ML-r2SCAN meta-GGA predicts that Ti4Rh3Cu (space group Fmmm) has a shear modulus G of 47.7 GPa.
ML-r2SCAN+rVV10 predicts that C12H9BrN2O2Ru (space group P-1) has a hole effective mass of 14.6 mₑ.
ML-r2SCAN meta-GGA gives a (010)-oriented CsFe4Se4 surface (space group Amm2) an E_vac − E_VBM of 3.68 eV.
ML-r2SCAN meta-GGA predicts that a (10-14)-oriented ZrTaC2 surface (space group R-3m) has a r²SCAN adsorption energy of N of 0.10 eV.
ML-DD-RSH-CAM gives a vacancy on the fluorine sublattice (V_F) in gallium fluoride (GaF3) (space group Im-3) (remark: further charges may be stable) an E(1+/0) - E_VBM of 8.89 eV.
ML-r2SCAN+rVV10 gives glassy In–Zn–B (33 at.% In, 9 at.% Zn and 58 at.% B, mass density 2.116 g cm⁻³) (remark: a learned potential made the glass) a ΔE_f of 0.25 eV per atom.
ML-r2SCAN meta-GGA predicts that AlZnGa4AgSe7 (space group P-1) has a CBM effective mass of 0.239 mₑ.
ML-r2SCAN meta-GGA gives CsGa3Si8Ge4As4 (space group C2/c) an estimated bandgap energy of 0.86 eV.
ML-r2SCAN+rVV10 predicts that TlGaS3 (space group Cc) has an isotope-pure κ_ph at T = 300 K, averaged over directions (BTE, r2SCAN) of 0.60 W/m·K.
ML-r2SCAN+rVV10 gives ZnBi2Ir (space group Cmmm) an estimated bandgap energy of 0.00 eV.
ML-r2SCAN meta-GGA predicts that Bi3Ir on amorphous ZrO2 (remark: a learned potential made the glass; this method failed a lab check) has a WF_eff of 4.30 eV.
ML-RPBE predicts that a (001)-oriented Y3PTe3 surface (space group P2_1/m) has a *HCOO adsorption energy ΔE from RPBE of -0.91 eV.
ML-r2SCAN with HSE06 band edges gives Ni2Si on GaN(10-10) (remark: this method failed a lab check) an n-type SBH of 0.95 eV.
ML-r2SCAN meta-GGA gives Cu alloyed with Ti (T = 800 K) a free energy change per solute atom on segregation from the bulk to grain boundaries of -0.42 eV.
an ML model of a learned potential predicts that glassy Ga-O-N (N/(N+O) = 0.2) has a mass density of 4.37 g/cm³.
ML-r2SCAN meta-GGA gives a (001)-oriented CaYRhPd surface (space group P4mm) a specific surface energy of 0.97 J m⁻².
ML-r2SCAN meta-GGA predicts that a neutral vacancy on the boron sublattice (V_B) in LuB3 (space group Pm-3m) (B-rich conditions) has a formation energy E_f of 1.75 eV.
an ML model of the study of adsorption in HSE06+D4 (starting from r2SCAN's structures) predicts that the (10-10) surface of Ti3SiN2 (space group P63/mmc) has a HSE06-D4 adsorption energy of OH of -1.41 eV.
ML-r2SCAN meta-GGA predicts that a (10-11)-oriented ordered CdSe0.2S0.8 surface (space group R3m) (from the bulk band edges) has an E_vac − E_VBM of 6.06 eV.
ML-r2SCAN+rVV10 with HSE06 band edges predicts that Ni(111)/1L WS2 (remark: this method failed a lab check) has an n-type SBH of 0.82 eV.
ML-r2SCAN+rVV10 predicts that SbH4NO4F6 (space group C2/c) has a hole effective mass of 30.0 mₑ.
ML-r2SCAN meta-GGA gives the dilute limit of Hf doping in fcc rhodium a dissolution energy from the elemental solute of -2.62 eV.
ML-HSE06 with spin–orbit coupling gives InxGa1−xAs (x = 0.125)/AlxGa1−xAs (x = 0.0625) on a (001) GaAs0.875Sb0.125 substrate (remark: this method failed a lab check) a ΔE_v (In0.125Ga0.875As relative to Al0.0625Ga0.9375As) of 0.03 eV.
ML-r2SCAN meta-GGA gives Sc3HfZn8 (space group P3m1) an estimated bandgap energy of 0.00 eV.
ML-r2SCAN meta-GGA gives the (130) surface of Cs2NiAs2 (space group Cmcm) a specific surface energy of 0.21 J m⁻².
ML-r2SCAN+rVV10 with HSE06 band edges gives an AlB2(10-11) contact on Ba2TiSi2O8(110) (remark: this method failed a lab check) an n-type SBH of 1.39 eV.
ML-r2SCAN meta-GGA gives the interface between Cr3Re and SiO2 (remark: a learned potential made the glass; this method failed a lab check) a WF_eff of 4.06 eV.
ML-r2SCAN with HSE06's shift predicts that amorphous Si48Ge8Te44 (remark: a learned potential made the glass; this method failed a lab check) has an estimated Tauc gap of 0.97 eV.
ML-r2SCAN meta-GGA predicts that a-Fe–La–B (53 at.% Fe, 10 at.% La and 37 at.% B) (remark: a learned potential made the glass) has a mass density of 6.64 g/cm³.
ML-r2SCAN+rVV10 with HSE06 band edges gives C2/c CaAl4O7(110) on P2/c InNbO4(010) a ΔE_v (CaAl4O7 relative to InNbO4) of 0.46 eV.
ML-r2SCAN meta-GGA predicts that Ta2B on a Si(110) substrate, with Pt segregated at the interface has a specific interfacial energy of 0.60 J m⁻².
ML-r2SCAN meta-GGA predicts that amorphous Si79H21 at 2.102 g/cm³ (remark: a learned potential made the glass) has an ε(0) of 13.3.